Estimates, from a fitted model

# ML-estimated Vickers hardness [GPa]; ML-estimated thermal conductivity [W/(m K)]; ML-estimated bulk modulus [gigapascals]
Al0.5In0.5As: 4.7 8.0 68
RuAl3: 6.8 9.8 130
Rb3Cu20O13: 2.6 1.42 59
Ni7Pt2 [Fmmm]: 1.6 93 210
ScTe2Cu: 2.2 1.97 47
Ag1.99Cu0.01Zn0.9Hg0.1SnS4: 2.0 0.90 54
DyAgIn: 2.9 17.5 78
EuGdCuSn3: 2.5 10.4 56
CsSe: 0.63 0.69 14
Zr0.09Ta0.91C: 23 37.5 330
Sn3Sb4: 1.0 17.9 41
Al0.81Ti0.19N: 19 11.0 190
Ti0.62V0.38C: 33 27.9 250
Ta0.32Nb0.68: 1.2 40.8 180
Fe0.97Sb1.99As0.0184P0.0016O4: 2.6 2.33 48
Hf0.22Ta0.78B2: 25 65 310
Ca0.54Co4Ga11.52Sn0.48: 6.4 11.6 100
BaGe2PbO6: 5.0 1.53 66
Pb0.95Fe0.03Nb1.97Ti0.05Ta0.01O6: 4.6 1.49 120
In0.51Pd1.49 [Pm-3m]: 2.4 52 160
Nb0.4Fe2.6 [P63/mmc]: 7.7 17.0 160
LaFe4: 3.8 10.4 90
Sc1.08C0.9Cr3.6984Ni0.3216: 10 5.8 180
EuSi0.94Ge0.06 [Cmcm]: 4.1 2.58 54
Sm3La5O12: 6.3 2.11 130
Cd3Br2S2: 0.76 0.93 34
EuGaCuS3: 2.7 1.51 53
Ti0.41Zr0.59B2: 23 104 240
Ti2Si5: 10 43.5 150
Ba2Sn: 1.0 0.70 22
Ni0.98Hf0.02: 1.5 106 190
CeZr3C4: 19 16.5 180